Machine-learning estimates, not calculations

Calculations on the boron–nitrogen complex (B(Si)–N(Si)) in zinc-blende Si₀.₅Ge₀.₅ (ordered arrangement of the alloy atoms) with ML-predicted DFT-HSE06 yield an E_bind (energy cost of separating the pair) for B(Si)′ + N(Si)• -> (B(Si)–N(Si))× of 0.3 eV.
Calculations on Hf on Ga's site next to O on As's site in zinc-blende GaAs (space group F-43m) with ML-DFT-HSE06 yield an E_bind (energy cost of separating the pair) for neutral pair from neutral constituents of 1.63 eV.
With ML-predicted DFT-HSE06, we obtain for C on O's site next to interstitial C in α-quartz SiO2 (space group P3221) an E_bind (energy cost of separating the pair) for C(O)× + Cᵢ• -> (C(O)–Cᵢ)• of 4.45 eV.
Calculations on the carbon–lithium complex (Cᵢ–Liᵢ) in elemental silicon-I with ML-DFT-HSE06 yield an E_bind (energy cost of separating the pair) for Cᵢ′ + Liᵢ• + e⁻ -> (Cᵢ–Liᵢ)′ of 1.3 eV.
Calculations on interstitial Co next to interstitial F in 3C-SiC (space group F-43m) with ML-estimated DFT-HSE06 yield an E_bind (energy cost of separating the pair) for Coᵢ• + Fᵢ′ -> (Coᵢ–Fᵢ)× of 0.86 eV.
With surrogate DFT-HSE06, we obtain for the arsenic–titanium complex (As(O)–Ti(Al)) in α-aluminum(III) oxide an E_bind (energy cost of separating the pair) for As(O)••• + Ti(Al)• -> (As(O)–Ti(Al))•••• of -0.61 eV.
With ML-estimated DFT-HSE06, we obtain for the lithium–sodium complex (Li(Zr)–Na(Zr)) in monoclinic zirconium(IV) oxide (space group P2₁/c) an E_bind (energy cost of separating the pair) for neutral pair from neutral constituents of 2.04 eV.
Calculations on the hafnium–vacancy complex (Hf(W)–Vac(S)) in tungstenite (tungsten(IV) sulfide) (space group P6₃/mmc) with ML-estimated DFT-HSE06 yield an E_bind (energy cost of separating the pair) for neutral pair from neutral constituents of 0.35 eV.